Rb6GeBi2As2S11 in R32, #155 was studied in ML-r2SCAN+rVV10 and r2SCAN, where its max. longitudinal piezo voltage constant g equals 66 mV m/N.

ZnIn2SnO6 in R3 was studied in ML-r²SCAN, where its max. longitudinal piezo voltage constant g equals 54 mV m/N.

Within ML-r²SCAN, ZnY2ZrO6 in P-62m is found to have a max. longitudinal piezo voltage constant g of 18 mV m/N.

Within ML-r2SCAN+U and HSE06, LaNiTiO6 in C2 is found to have a max. longitudinal piezo voltage constant g of 25 mV m/N.

Mg4Te3S in Pmn21, #31 was studied in ML-r2SCAN+rVV10 and r2SCAN, where its max. longitudinal piezo voltage constant g equals 120 mV m/N.

Within ML-r2SCAN+U+rVV10 and HSE06, NbMnO4 in Pm, #6 is found to have a max. longitudinal piezo voltage constant g of 61 mV m/N.

Within ML-r2SCAN+rVV10 and r2SCAN, Cd2SrTe2Se in Cmc21, #36 is found to have a max. longitudinal piezo voltage constant g of 123 mV m/N.

Within ML-r²SCAN, Ta2BaN4 in Cc, #9 is found to have a max. longitudinal piezo voltage constant g of 310 mV m/N.

BiCoO3 in R3c was studied in ML-PBEsol+U, where its max. longitudinal piezo voltage constant g equals 70 mV m/N.

Within ML-r2SCAN+U and HSE06, ZrCeAsO6 in P42nm, #102 is found to have a max. longitudinal piezo voltage constant g of 28 mV m/N.

Within ML-r2SCAN+rVV10 and r2SCAN, CaCdSn2P4 in I-4 is found to have a max. longitudinal piezo voltage constant g of 100 mV m/N.

EuB5PtRhO7F9 in P1 was studied in ML-r²SCAN, where its max. longitudinal piezo voltage constant g equals 165 mV m/N.

AlGaMgTeS3 in P1, #1 was studied in ML-r2SCAN+rVV10 and r2SCAN, where its max. longitudinal piezo voltage constant g equals 71 mV m/N.

Within ML-r²SCAN, Ga2CS in I-42d, #122 is found to have a max. longitudinal piezo voltage constant g of 16 mV m/N.

Within ML-r2SCAN+rVV10 and r2SCAN, Zn6SiHg3Te6Se5 in Cmc21, #36 is found to have a max. longitudinal piezo voltage constant g of 25 mV m/N.

Within ML-r²SCAN, NaH2PO4 in Pna21, #33 is found to have a max. longitudinal piezo voltage constant g of 108 mV m/N.